Estimates for ideal, clean interfaces

## Ce(001) on SrVO3(110) (cubic perovskite structure)
surrogate r²SCAN+rVV10 results
remark: this method has passed no lab check, and failed one on pairs that react
work of separation: 2.8 J/m²

## LaH$_2$ (111) (Fm$\bar{3}$m)/NbAs (103) (I4$_1$md) interface
surrogate r²SCAN+rVV10 results
work of separation: 2.1 J/m²

## YPt$_3$ (110) (Pm$\bar{3}$m)/BiSe$_2$ (100) (C2/m) interface
surrogate r²SCAN+rVV10 results
remark: this method failed a lab check: work of separation
work of separation: 2.6 J/m²

## ZrSi$_2$ (010) (Cmcm)/Al$_2$O$_3$ (01$\bar{1}$2) (R$\bar{3}$c) interface
surrogate r²SCAN+rVV10 results
remark: this method failed a lab check: work of separation
work of separation: 1.4 J/m²

## Yb (110) (Fm$\bar{3}$m)/Y$_3$Ge$_5$ (001) (Fdd2) interface
surrogate r²SCAN+rVV10 results
work of separation: 2.2 J/m²

## P63/mmc BaAgP(10-10) on P63/mmc GaSe(0001)
surrogate r²SCAN+rVV10 results
work of separation: 0.3 J/m²

## I-42m V3S(110) on Pm-3m MgAu(110)
surrogate r²SCAN+rVV10 results
work of separation: 2.1 J/m²

## MnPt (110) (P4/mmm)/YMg (111) (Pm$\bar{3}$m) interface
surrogate r²SCAN+rVV10 results
work of separation: 3 J/m²

## Ti$_5$Al$_2$C$_3$ (0001) (R$\bar{3}$m)/ThSiO$_4$ (110) (I4$_1$/amd) interface
surrogate r²SCAN+rVV10 results
remark: this method failed a lab check: work of separation
work of separation: 2.3 J/m²

## Cmcm Hf3AlN(021) on I4/mmm ZrH2(101)
surrogate r²SCAN+rVV10 results
work of separation: 2.9 J/m²

## PtSb (10$\bar{1}$0) (P6$_3$/mmc)/Ti$_3$AlC (100) (Pm$\bar{3}$m) interface
surrogate r²SCAN+rVV10 results
work of separation: 2.4 J/m²

## Ta$_4$N$_5$ (100) (I4/m)/Pb (100) (Fm$\bar{3}$m) interface
surrogate r²SCAN+rVV10 results
work of separation: 1.4 J/m²

## V (110) (Im$\bar{3}$m)/NbO (100) (Pm$\bar{3}$m) interface
surrogate r²SCAN+rVV10 results
work of separation: 4.7 J/m²

## W$_2$B (001) (I4/mcm)/NbAs (001) (I4$_1$md) interface
surrogate r²SCAN+rVV10 results
work of separation: 5.2 J/m²

## Na (110) (Im$\bar{3}$m)/CuAl$_2$ (211) (I4/mcm) interface
surrogate r²SCAN+rVV10 results
work of separation: 1.2 J/m²

## Fm-3m DyH2(110) on P63/mmc Tm(10-10)
surrogate r²SCAN+rVV10 results
work of separation: 1.8 J/m²

## NbB (010) (Cmcm)/TiC (100) (Fm$\bar{3}$m) interface
surrogate r²SCAN+rVV10 results
work of separation: 3.8 J/m²

## PdHg (101) (P4/mmm)/MoN (10$\bar{1}$1) (P6$_3$mc) interface
surrogate r²SCAN+rVV10 results
work of separation: 2.3 J/m²

## PtTe$_2$ (0001) (P$\bar{3}$m1)/Ge$_4$As$_2$Te$_7$ (0001) (R$\bar{3}$m) interface
surrogate r²SCAN+rVV10 results
remark: this method failed a lab check: work of separation
work of separation: 0.4 J/m²

## Sb$_2$Te (0001) (P$\bar{3}$m1)/TaB$_2$ (10$\bar{1}$1) (P6/mmm) interface
surrogate r²SCAN+rVV10 results
work of separation: 0.9 J/m²

## YCo$_5$ (11$\bar{2}$1) (P6/mmm)/Ge (100) (Fd$\bar{3}$m) interface
surrogate r²SCAN+rVV10 results
remark: this method failed a lab check: work of separation
work of separation: 2.8 J/m²

## P63/mmc Dy(0001) on Cmc21 Mg2PN3(100)
surrogate r²SCAN+rVV10 results
remark: this method failed a lab check: work of separation
work of separation: 1.8 J/m²

## P63/mmc PtSb(10-10) on Pmmn Cu3Sn(021)
surrogate r²SCAN+rVV10 results
work of separation: 1.8 J/m²

## Ca-terminated CaTiO$_3$ (010) with a Pb (111) overlayer
surrogate r²SCAN+rVV10 results
remark: this method failed a lab check: a work of adhesion's change between two substrates
work of separation: 0.5 J/m²